Calculated results with some random noise added

Compound	Space group	Case	Theory	Remark	Result
4H-SiC	P63mc	B on Si's site next to interstitial H	approximate HSE06 hybrid DFT	at or just beyond a band edge in HSE06	(-1/-2) CTL above the VBM 4.03 eV
sinoite (N₂OSi₂)	-	complex of C on the N site and C on the N site	approximate HSE06 hybrid DFT	-	(0/-1) CTL above the VBM 2.38 eV
alpha-Al2O3	R-3c	O vacancy	approximate HSE06 hybrid DFT	-	(0/-2) CTL above the VBM 8.47 eV
HfSiO4	I41/amd	In migration by the interstitial mechanism, zircon-type, charge +1	approximate r2SCAN meta-GGA	-	migration barrier height along [0 0 1] 0.04 eV
zinc blende Si₀.₅Ge₀.₅	F4̄3m, cubic	complex of Sb on the Si site and P on the Si site, compositionally ordered alloy	approximate HSE06 hybrid DFT	P_Si(+1) can rearrange into a lower defect	association energy (positive = bound) for Fermi energy at the conduction band edge -0.08 eV
beta-Ga₂O₃	C2/m, monoclinic	complex of Mg on the Ga site and Mg on the Ga site	approximate HSE06 hybrid DFT	-	(+1/0) CTL above the VBM 0.44 eV
HfO₂	Pca2₁, orthorhombic	complex of N on the O site and C on the O site	approximate HSE06 hybrid DFT	-	(-1/-3) CTL above the VBM 3.86 eV
monoclinic ZrO2	P21/c	Cl on O's site next to N on O's site	approximate HSE06 hybrid DFT	Cl_O–N_O(+6) may not be converged; Cl_O–N_O(+5) may not be converged	(+6/+5) CTL above the VBM 1.08 eV